Estimated by a model fitted to DFT

Q: What does ML-r²SCAN+rVV10 give for the Fm-3m Th(100)/P21/m Nb2Se3(10-1) interface?
A: The work of separation is 1.8 J m-2.

Q: What does ML-r²SCAN+rVV10 give for the C-terminated WC(0001)/Al(111) interface (remark: this method has passed no lab check, and failed one on pairs that react)?
A: The work of separation is 5.65 J m-2.

Task: estimate the ML-r²SCAN+rVV10 result for the Pm-3n Nb3Sn(100)/C2/c Y2MoO6(010) interface (remark: this method failed a lab check: work of separation).
Answer: work of separation 2.77 J m-2

Q: What does ML-r²SCAN+rVV10 give for Pm-3n Nb3Pt(110) on P-6m2 NbN(10-10)?
A: The work of separation is 4.23 J m-2.

Task: estimate the ML-r²SCAN+rVV10 result for the P63/mmc Co(10-10)/I4/mmm NbPd3(112) interface.
Answer: work of separation 4.08 J m-2

Task: estimate the ML-r²SCAN+rVV10 result for the Fm-3m ThGe(100)/Fdd2 Sr3As4(110) interface (remark: this method failed a lab check: work of separation).
Answer: work of separation 1.11 J m-2

Task: estimate the ML-r²SCAN+rVV10 result for Pm-3m PdCu3(111) on R-3 MgTiO3(0001) (remark: this method failed a lab check: work of separation).
Answer: work of separation 0.87 J m-2

Q: What does ML-r²SCAN+rVV10 give for Cmcm ZrSi2(001) on Fm-3m LaMg3(100)?
A: The work of separation is 2.01 J m-2.

Task: estimate the ML-r²SCAN+rVV10 result for the P63/mmc SrCuAs(10-12)/R-3m RbPrSe2(0001) interface.
Answer: work of separation 0.4 J m-2

Task: estimate the ML-r²SCAN+rVV10 result for P42/mnm MoO2(100) on P4/mmm Ba2Nb5O9(001).
Answer: work of separation 1.88 J m-2

Task: estimate the ML-r²SCAN+rVV10 result for the Fm-3m Ir(111)/R-3m Sr2NBr(0001) interface (remark: this method failed a lab check: work of separation).
Answer: work of separation 0.42 J m-2

Q: What does ML-r²SCAN+rVV10 give for F-43m ScPtSb(110) on C2221 Y3TaO7(100)?
A: The work of separation is 1.52 J m-2.

Q: What does ML-r²SCAN+rVV10 give for the P-3m1 SrMg2Sb2(0001)/Cmc21 Mg2PN3(100) interface?
A: The work of separation is 0.89 J m-2.

Task: estimate the ML-r²SCAN+rVV10 result for the Fm-3m HfN(100)/Pm-3m Ti3AlN(100) interface.
Answer: work of separation 2.34 J m-2

Q: What does ML-r²SCAN+rVV10 give for the P4/nmm TaMoN(001)/R-3m Bi2GeTe4(0001) interface (remark: this method failed a lab check: work of separation)?
A: The work of separation is 0.74 J m-2.

Task: estimate the ML-r²SCAN+rVV10 result for the Pa-3 PdAs2(100)/P-3m1 SrMg2N2(0001) interface (remark: this method failed a lab check: work of separation).
Answer: work of separation 1.2 J m-2

Task: estimate the ML-r²SCAN+rVV10 result for the Pm-3m BaMoO3(100)/Pnma CaSnO3(010) interface (remark: this method failed a lab check: work of separation).
Answer: work of separation 2.84 J m-2

Q: What does ML-r²SCAN+rVV10 give for the I41md NbAs(001)/C2/m Sc2Si2O7(010) interface (remark: this method failed a lab check: work of separation)?
A: The work of separation is 1.8 J m-2.

Q: What does ML-r²SCAN+rVV10 give for the Pnma AlO2H(100)/R-3m SrNiF6(11-20) interface?
A: The work of separation is 0.58 J m-2.

Task: estimate the ML-r²SCAN+rVV10 result for the Fd-3m ZrW2(100)/P4/nmm CaHCl(001) interface (remark: this method failed a lab check: work of separation).
Answer: work of separation 0.71 J m-2

Q: What does ML-r²SCAN+rVV10 give for Fm-3m Rb2SnCl6(111) on P42/nmc ZrO2(101)?
A: The work of separation is 0.44 J m-2.

Q: What does ML-r²SCAN+rVV10 give for AgMg(110) on Sr-ended SrHfO3(010) (orthorhombic perovskite structure) (remark: this method failed a lab check: a work of adhesion's change between two substrates)?
A: The work of separation is 0.9 J m-2.

Q: What does ML-r²SCAN+rVV10 give for the P6/mmm NbAu2(10-10)/Pm-3m Po(100) interface?
A: The work of separation is 2.38 J m-2.

Q: What does ML-r²SCAN+rVV10 give for the Fm-3m SrS(100)/I4/mmm BaO2(001) interface?
A: The work of separation is 0.42 J m-2.

Task: estimate the ML-r²SCAN+rVV10 result for the B-terminated HfB2(0001)/Rh(111) interface (remark: this method has passed no lab check, and failed one on pairs that react).
Answer: work of separation 5.39 J m-2

Task: estimate the ML-r²SCAN+rVV10 result for Pm-3n Cr3Si(100) on P6/mmm FeSn(0001).
Answer: work of separation 4.39 J m-2

Task: estimate the ML-r²SCAN+rVV10 result for the P63/mmc Cr2AlC(0001)/R-3 MnTiO3(10-14) interface (remark: this method failed a lab check: work of separation).
Answer: work of separation 2.37 J m-2

Q: What does ML-r²SCAN+rVV10 give for the I4/mmm ZrAl3(001)/Pm-3m TbMg(100) interface?
A: The work of separation is 2.54 J m-2.

Task: estimate the ML-r²SCAN+rVV10 result for I4/mmm In(110) on P63/mmc MnBi(10-10).
Answer: work of separation 1.06 J m-2

Q: What does ML-r²SCAN+rVV10 give for the Fm-3m Co2FeSi(110)/Pnma NdScO3(100) interface (remark: this method failed a lab check: work of separation)?
A: The work of separation is 1.99 J m-2.

Q: What does ML-r²SCAN+rVV10 give for Fm-3m DyH2(111) on Pm-3n Nb3Pt(111)?
A: The work of separation is 2.84 J m-2.

Q: What does ML-r²SCAN+rVV10 give for the Fm-3m ThN(111)/P6/mmm ZrB2(0001) interface?
A: The work of separation is 4.84 J m-2.